All results below come from a machine-learned surrogate that estimates what the named method would give; none is a calculation or measurement. Some random noise has been added.

According to surrogate r2SCAN, the interface segregation energy (lowest-energy interface site minus semiconductor bulk site) for interstitial Ta at the interface that Si(001) forms with Hf4CuSi4 (relaxed from COD 7213544) (remark: an idealized interface) equals -2.53 eV.
According to surrogate r2SCAN, the dopant segregation energy for Ge substituting for Si at the plane of contact between NbCo2Ga and Si(001) (remark: an idealized interface) equals about -1.3 eV.
The predicted interfacial segregation energy (energy at the preferred interface site, taking the semiconductor interior as zero) for a substitutional As atom where PdGa5 meets Si(110) (remark: an idealized interface), using surrogate r2SCAN, is -1.11 eV.
With the surrogate r2SCAN functional, the segregation energy (final minus initial energy as the dopant leaves the semiconductor interior for the best interface site) for a substitutional Zn atom where V2B3 (relaxed from COD 1510956) meets Si(001) (remark: an idealized interface) works out to -1.99 eV.
The interfacial segregation energy (energy at the preferred interface site, taking the semiconductor interior as zero) obtained with surrogate r2SCAN for one Ag atom in an interstitial position at the Si(001) face beneath a layer of Ag3Sn (remark: an idealized interface) is -2.34 eV.
In this work, the best-site segregation energy for the WB (relaxed from COD 9008954)/Si(001) heterointerface hosting one Te atom in place of a host Si atom (remark: an idealized interface) at the surrogate r2SCAN level is -1.5 eV.
Surrogate r2SCAN | an interstitial Mo atom in the interfacial region of LaRh2 (relaxed from COD 1539384)/SiGe(001) (remark: an idealized interface) | segregation energy (negative when the best interface site is more stable than a site inside the semiconductor) | -1.1 eV
We report the surrogate r2SCAN segregation energy (best interface site versus semiconductor bulk, negative values favour pile-up) for a single Cr interstitial in the interfacial region of Yb (fcc)/SiGe(110) (remark: an idealized interface) as about -1.3 eV.
Evaluating the interface segregation energy (referenced to the dopant inside the semiconductor, negative if the best interface site attracts it) for an extra Cu atom between lattice sites at the plane of contact between Ta3Sn and Si(110) (remark: an idealized interface) with surrogate r2SCAN gives -2.6 eV.
According to surrogate r2SCAN, the interfacial dopant segregation energy for the VGe2 (CrSi2 type)/Ge(110) heterointerface hosting Te at a site normally held by Ge (remark: an idealized interface) equals -2.41 eV.
